Surrogate-model predictions

formula & space group & system & functional & result \\
\hline
bixbyite In2O3 & Ia-3 & Na on In's site next to S on O's site & ML-HSE06 & binding energy (positive if they attract) (Na_In(-2) + S_O(+2) → Na_In–S_O(0)) 2.36 eV \\
monoclinic zirconium oxide & - & complex of a carbon dopant on an oxygen site and a lithium dopant on a zirconium site & ML-predicted HSE06 & binding energy (positive if they attract) (C_O(+6) + Li_Zr(-1) → C_O–Li_Zr(+5)) 3.86 eV \\
alpha-quartz silicon dioxide & P3$_{2}$21, trigonal & complex of an aluminum dopant on a silicon site and a strontium dopant on a silicon site & surrogate HSE06 & binding energy (positive if they attract) (Al_Si(0) + Sr_Si(+1) → Al_Si–Sr_Si(+1)) 1.96 eV \\
alpha-aluminium oxide & - & complex of an iron dopant on an aluminum site and a nickel interstitial & estimated HSE06 & binding energy (positive if they attract) (Fermi level at the valence band's top) -1.5 eV \\
cassiterite (stannic oxide) & - & complex of a hafnium dopant on a tin site and an indium dopant on a tin site & ML-HSE06 & binding energy (positive if they attract) (Hf_Sn(0) + In_Sn(-1) → Hf_Sn–In_Sn(-1)) 0.11 eV \\
HfZrO4 & Pc & Mg on Zr's site next to interstitial K, an ordered alloy & estimated HSE06 & binding energy (positive if they attract) (Mg_Zr(-2) + K_i(+1) → Mg_Zr–K_i(-1)) 0.95 eV \\
A-lanthanum(III) oxide & - & complex of a tellurium dopant on an oxygen site and an yttrium dopant on a lanthanum site & estimated HSE06 & binding energy (positive if they attract) (Te_O(+2) + Y_La(0) → Te_O–Y_La(+2)) 0.61 eV \\
2H-tungsten disulphide & P6$_{3}$/mmc, hexagonal & complex of a molybdenum dopant on a tungsten site and a strontium dopant on a tungsten site & ML-estimated HSE06 & binding energy (positive if they attract) (Mo_W(0) + Sr_W(-2) → Mo_W–Sr_W(-2)) -0.13 eV \\
zinc(II) oxide & - & complex of a bromine dopant on an oxygen site and a sulfur dopant on an oxygen site & surrogate HSE06 & binding energy (positive if they attract) (Br_O(+1) + S_O(0) → Br_O–S_O(+1)) -0.02 eV \\
zinc-blende ZnSe & F-43m & As on Se's site next to As on Se's site & ML-HSE06 & binding energy (positive if they attract) (As_Se(0) + As_Se(0) → As_Se–As_Se(0)) 0.88 eV \\
zinc-blende Si$_{0.5}$Ge$_{0.5}$ & F$\bar{4}$3m, cubic & complex of a phosphorus dopant on a germanium site and a selenium dopant on a germanium site, an ordered alloy & ML-HSE06 & binding energy (positive if they attract) (Fermi level at the valence band's top) -0.58 eV \\
zinc-blende ZnS & F$\bar{4}$3m, cubic & complex of a gallium dopant on a zinc site and a phosphorus dopant on a sulfur site & ML-estimated HSE06 & binding energy (positive if they attract) (Fermi level at the valence band's top) -0.21 eV \\